Estimates for ideal, clean interfaces

According to ML-predicted r2SCAN+rVV10, MoP(0001) [P-6m2] on FeP2(001) [Pnnm] (remark: this method failed a lab check: work of separation) has a W_sep of 4.58 J/m2. At the ML-predicted r2SCAN+rVV10 level, Ti2N(210) [P4_2/mnm] on Ti3AlC(100) [Pm-3m] shows a W_sep of 3.89 J/m2. At the ML-predicted r2SCAN+rVV10 level, NiGe(101) [Pnma] on Ta(110) [Im-3m] shows a W_sep of 4.24 J/m2. According to ML-predicted r2SCAN+rVV10, BaTe(100) [Fm-3m] on ZnO(10-10) [P6_3mc] has a W_sep of 1.38 J/m2. At the ML-predicted r2SCAN+rVV10 level, YSi2(11-20) [P6/mmm] on CdS(0001)A [P6_3mc] (remark: this method failed a lab check: work of separation) shows a W_sep of 1.41 J/m2. According to ML-predicted r2SCAN+rVV10, Fm-3m Ni(100) on Cmcm Fe3Al2Si4(010) has a W_sep of 4.41 J/m2. According to ML-predicted r2SCAN+rVV10, Sr3SnO(100) [Pm-3m] on Os(10-10) [P6_3/mmc] has a W_sep of 2.35 J/m2. At the ML-predicted r2SCAN+rVV10 level, PdCoO2(01-12) [R-3m] on LiZnN(110) [F-43m] (remark: this method failed a lab check: work of separation) shows a W_sep of 1.15 J/m2. According to ML-predicted r2SCAN+rVV10, Ti2C(110) [Fd-3m] on Na(110) [Im-3m] has a W_sep of 1.36 J/m2. At the ML-predicted r2SCAN+rVV10 level, V(110) on AlF3(01−12) (rhombohedral trifluoride structure) (remark: this method failed a lab check: a work of adhesion's change between two substrates) shows a W_sep of 1 J/m2. At the ML-predicted r2SCAN+rVV10 level, Sr3Sn2O7(100) [Cmcm] on LaCuO2(01-12) [R-3m] shows a W_sep of 0.89 J/m2. According to ML-predicted r2SCAN+rVV10, Fd-3m SrPd2(100) on Fd-3m TiW(111) [bcc (111)] has a W_sep of 3.5 J/m2. According to ML-predicted r2SCAN+rVV10, P-31c Ti3O(0001) on R-3c NaNO3(0001) (remark: this method failed a lab check: work of separation) has a W_sep of 5.51 J/m2. At the ML-predicted r2SCAN+rVV10 level, Pm-3m PrMg(100) on R3m MoS2(0001) (remark: this method failed a lab check: work of separation) shows a W_sep of 1.38 J/m2. At the ML-predicted r2SCAN+rVV10 level, SrHfO3(010) [Pnma] on AlInAs2(112) [P-4m2] [zincblende (110)] shows a W_sep of 1.03 J/m2. According to ML-predicted r2SCAN+rVV10, Fm-3m Au(100) on Fm-3m YH2(111) has a W_sep of 2.24 J/m2. At the ML-predicted r2SCAN+rVV10 level, Ta-ended tungsten carbide-type TaN(0001) covered by Cd(0001) (remark: this method has passed no lab check, and failed one on pairs that react) shows a W_sep of 3.07 J/m2. At the ML-predicted r2SCAN+rVV10 level, Pnma BaCO3(001) on I41/a SrWO4(101) shows a W_sep of 0.93 J/m2. At the ML-predicted r2SCAN+rVV10 level, Fm-3m BaF2(111) on Fm-3m GeTe(111) shows a W_sep of 0.33 J/m2. At the ML-predicted r2SCAN+rVV10 level, Y5Si3(0001) [P6_3/mcm] on Na2Te(111) [Fm-3m] (remark: this method failed a lab check: work of separation) shows a W_sep of 0.93 J/m2. According to ML-predicted r2SCAN+rVV10, Sc(0001) on TaN(110) (rock salt structure) (remark: this method has passed no lab check, and failed one on pairs that react) has a W_sep of 4.18 J/m2. According to ML-predicted r2SCAN+rVV10, YSi2(10-10) [P6/mmm] on AgCu2PS4(010) [Pmn2_1] (remark: this method failed a lab check: work of separation) has a W_sep of 0.69 J/m2. According to ML-predicted r2SCAN+rVV10, Pnma Nb2C(100) on Pnma Mg2SiO4(100) (remark: this method failed a lab check: work of separation) has a W_sep of 2.48 J/m2. At the ML-predicted r2SCAN+rVV10 level, CdS(10-10) [P6_3mc] on CrGeTe3(0001) [R-3] shows a W_sep of 0.33 J/m2. At the ML-predicted r2SCAN+rVV10 level, Ta2Si(101) [I4/mcm] on CuAlS2(101) [I-42d] (remark: this method failed a lab check: work of separation) shows a W_sep of 2.04 J/m2. According to ML-predicted r2SCAN+rVV10, TbZn(100) [Pm-3m] on Ni3B(001) [Pnma] has a W_sep of 4.13 J/m2. According to ML-predicted r2SCAN+rVV10, I4/mcm AgAuF4(110) on Cc Ga2Se3(010) has a W_sep of 0.79 J/m2. According to ML-predicted r2SCAN+rVV10, Ir2P(111) [Fm-3m] on Pt2Ge(10-10) [P-62m] has a W_sep of 3.35 J/m2. At the ML-predicted r2SCAN+rVV10 level, Pnnm PtGe2(101) on F-43m InAs(110) (remark: this method failed a lab check: work of separation) shows a W_sep of 1.24 J/m2. At the ML-predicted r2SCAN+rVV10 level, P63/mmc Ti2InN(0001) on Fm-3m Ca(111) shows a W_sep of 2.37 J/m2.